Surrogate-model predictions for real and hypothetical materials (not first-principles results)

[ML-HSE06 with spin–orbit coupling] InGaAs (In content 18.75%)/AlAsP (P content 43.75%) interface, pseudomorphic on GaAs(110) (remark: this method failed a lab check): conduction band lineup (AlAs0.5625P0.4375 measured from In0.1875Ga0.8125As) = 0.12 eV
[ML-HSE06 with spin–orbit coupling] AlPSb (Sb content 43.75%)/AlGaAs (Al content 75%) interface, pseudomorphic on Al0.3125Ga0.6875As(001) (remark: this method failed a lab check): conduction band lineup (Al0.75Ga0.25As measured from AlP0.5625Sb0.4375) = 0.26 eV
[ML-HSE06 with spin–orbit coupling] In0.125Al0.8125Ga0.0625As0.125P0.875/Al0.25Ga0.75As0.875P0.125 interface, pseudomorphic on Si0.25Ge0.75(110) (remark: this method failed a lab check): conduction band lineup (Al0.25Ga0.75As0.875P0.125 measured from In0.125Al0.8125Ga0.0625As0.125P0.875) = 0.31 eV
[ML-HSE06 with spin–orbit coupling] ZnO/Mg0.0625Cd0.0625Zn0.875O on GaN(10−10) (remark: this method failed a lab check): conduction band lineup (Mg0.0625Cd0.0625Zn0.875O measured from ZnO) = -0.07 eV
[ML-HSE06 with spin–orbit coupling] In0.4375Ga0.5625P0.3125Sb0.6875/InAlAs (In content 62.5%) interface, pseudomorphic on GaAs(001) (remark: this method failed a lab check): conduction band lineup (In0.625Al0.375As measured from In0.4375Ga0.5625P0.3125Sb0.6875) = -0.04 eV
[ML-HSE06 with spin–orbit coupling] In0.0625Al0.1875Ga0.75Sb/GaAs interface, pseudomorphic on In0.625Ga0.375Sb(001) (remark: this method failed a lab check): conduction band lineup (GaAs measured from In0.0625Al0.1875Ga0.75Sb) = -0.83 eV
[ML-HSE06 with spin–orbit coupling] In0.1875Al0.125Ga0.6875N/In0.125Al0.8125Ga0.0625N interface, pseudomorphic on GaN(0001) (remark: this method failed a lab check): conduction band lineup (In0.125Al0.8125Ga0.0625N measured from In0.1875Al0.125Ga0.6875N) = 0.96 eV
[ML-HSE06 with spin–orbit coupling] SiGe (Ge content 25%)/SiGe (Ge content 28.125%) interface, pseudomorphic on Ge(001) (remark: this method failed a lab check): conduction band lineup (Si0.71875Ge0.28125 measured from Si0.75Ge0.25) = 0.03 eV
[ML-HSE06 with spin–orbit coupling] Si/HgZnS (Hg content 31.25%) interface, pseudomorphic on Si(001) (remark: this method failed a lab check): conduction band lineup (Hg0.3125Zn0.6875S measured from Si) = -0.13 eV
[ML-HSE06 with spin–orbit coupling] SiGe (Ge content 87.5%)/CdMgS (Cd content 25%) interface, pseudomorphic on Ge(110) (remark: this method failed a lab check): conduction band lineup (Cd0.25Mg0.75S measured from Si0.125Ge0.875) = 0.15 eV
[ML-HSE06 with spin–orbit coupling] SiGe (Ge content 96.875%)/Si0.1875Ge0.71875Sn0.09375 interface, pseudomorphic on AlP0.25Sb0.75(001) (remark: this method failed a lab check): conduction band lineup (Si0.1875Ge0.71875Sn0.09375 measured from Si0.03125Ge0.96875) = 0.11 eV
[ML-HSE06 with spin–orbit coupling] In0.6875Ga0.3125P/Ge on In0.5Ga0.5P(001) (remark: this method failed a lab check): conduction band lineup (Ge measured from In0.6875Ga0.3125P) = -0.05 eV
[ML-HSE06 with spin–orbit coupling] AlN/InGaN (In content 93.75%) interface, pseudomorphic on AlN(10−10) (remark: this method failed a lab check): conduction band lineup (In0.9375Ga0.0625N measured from AlN) = -1.58 eV
[ML-HSE06 with spin–orbit coupling] AlGaSb (Al content 56.25%)/Al0.6875Ga0.3125As0.625Sb0.375 interface, pseudomorphic on InAs(001) (remark: this method failed a lab check): conduction band lineup (Al0.6875Ga0.3125As0.625Sb0.375 measured from Al0.5625Ga0.4375Sb) = -0.31 eV
[ML-HSE06 with spin–orbit coupling] InGaAs (In content 87.5%)/In0.9375Al0.0625As0.5P0.5 interface, pseudomorphic on In0.75Al0.25As(001) (remark: this method failed a lab check): conduction band lineup (In0.9375Al0.0625As0.5P0.5 measured from In0.875Ga0.125As) = 0.32 eV
[ML-HSE06 with spin–orbit coupling] In0.25Al0.75Sb/Hg0.125Mg0.875S0.25Se0.4375Te0.3125 on Al0.9375Ga0.0625Sb(001) (remark: this method failed a lab check): conduction band lineup (Hg0.125Mg0.875S0.25Se0.4375Te0.3125 measured from In0.25Al0.75Sb) = -0.62 eV
[ML-HSE06 with spin–orbit coupling] In0.1875Al0.125Ga0.6875As0.8125P0.1875/GaPSb (Sb content 31.25%) interface, pseudomorphic on Si0.9375Ge0.0625(001) (remark: this method failed a lab check): conduction band lineup (GaP0.6875Sb0.3125 measured from In0.1875Al0.125Ga0.6875As0.8125P0.1875) = 0.12 eV
[ML-HSE06 with spin–orbit coupling] Zn0.1875Mg0.8125Se0.375Te0.625/AlGaSb (Al content 81.25%) interface, pseudomorphic on GaSb(001) (remark: this method failed a lab check): conduction band lineup (Al0.8125Ga0.1875Sb measured from Zn0.1875Mg0.8125Se0.375Te0.625) = 0.12 eV
[ML-HSE06 with spin–orbit coupling] GeSn (Sn content 3.125%)/SiGe (Ge content 12.5%) interface, pseudomorphic on Si(001) (remark: this method failed a lab check): conduction band lineup (Si0.875Ge0.125 measured from Ge0.96875Sn0.03125) = -0.33 eV
[ML-HSE06 with spin–orbit coupling] AlSb/AlAsP (P content 12.5%) interface, pseudomorphic on GaAs0.6875Sb0.3125(110) (remark: this method failed a lab check): conduction band lineup (AlAs0.875P0.125 measured from AlSb) = 0.16 eV
[ML-HSE06 with spin–orbit coupling] In0.5625Al0.25Ga0.1875As/AlGaP (Al content 93.75%) interface, pseudomorphic on GaAs(001) (remark: this method failed a lab check): conduction band lineup (Al0.9375Ga0.0625P measured from In0.5625Al0.25Ga0.1875As) = -0.10 eV
[ML-HSE06 with spin–orbit coupling] ZnCdSe (Zn content 31.25%)/MgSeTe (Te content 25%) interface, pseudomorphic on Ge(001) (remark: this method failed a lab check): conduction band lineup (MgSe0.75Te0.25 measured from Zn0.3125Cd0.6875Se) = 0.99 eV
[ML-HSE06 with spin–orbit coupling] InAsP (P content 62.5%)/InAlAs (In content 68.75%) interface, pseudomorphic on In0.375Al0.625As(001) (remark: this method failed a lab check): conduction band lineup (In0.6875Al0.3125As measured from InAs0.375P0.625) = 0.16 eV
[ML-HSE06 with spin–orbit coupling] Al0.5Ga0.5As0.875Sb0.125/InAlAs (In content 50%) interface, pseudomorphic on AlAs0.25P0.75(001) (remark: this method failed a lab check): conduction band lineup (In0.5Al0.5As measured from Al0.5Ga0.5As0.875Sb0.125) = -0.18 eV